Machine-learning estimates for possibly hypothetical materials

With ML-r2SCAN+rVV10, we obtain for melt-quenched amorphous Hf₂₄.₃La₄.₆W₃.₉O₆₇.₂ (remark: a learned potential made the glass) a formation energy of -3.5 eV/atom. With ML-r2SCAN+rVV10, we obtain for melt-quenched amorphous Ti₁₈Bi₁₂Hf₅.₃O₆₄.₇ (remark: a learned potential made the glass) a formation energy of -2.8 eV/atom. With ML-r2SCAN+rVV10, we obtain for melt-quenched amorphous molybdenum-silicon-hydrogen (43 at.% Mo, 13 at.% Si and 44 at.% H, 2.372 g/cc) (remark: a learned potential made the glass) a formation energy of 0.1 eV/atom. With ML-r2SCAN+rVV10, we obtain for melt-quenched amorphous Zn₁₉.₃Si₉.₂Ga₇.₁In₆.₃O₅₈ (remark: a learned potential made the glass) a formation energy of -2.1 eV/atom. With ML-r²SCAN, we obtain for amorphous lanthanum-zirconium-aluminum (63 at.% La, 22 at.% Zr and 15 at.% Al) (remark: a learned potential made the glass) a formation energy of 0.0 eV/atom. With ML-r2SCAN+rVV10, we obtain for melt-quenched amorphous Hf₃₃.₃Al₂.₂Si₁.₉O₄₀.₇N₂₁.₉ (remark: a learned potential made the glass) a formation energy of -2.9 eV/atom. Calculations on amorphous Hf38In38Ir24 oxide with ML-r2SCAN+rVV10 (remark: a learned potential made the glass) yield a formation energy of -2.6 eV/atom. With ML-r2SCAN+rVV10, we obtain for melt-quenched amorphous silicon-arsenic-selenium (35 at.% Si, 15 at.% As and 50 at.% Se) (remark: a learned potential made the glass) a formation energy of -0.2 eV/atom.